# Output of a DFT surrogate for materials that may not exist (not simulated directly)

ML-r2SCAN run on amorphous SiO2/HfO2 with an oxide layer of 75% Ca and 25% W (remark: a learned potential made the glass; this method failed a lab check; the HfO2 is largely crystalline) finished: ΔVt = -0.674 V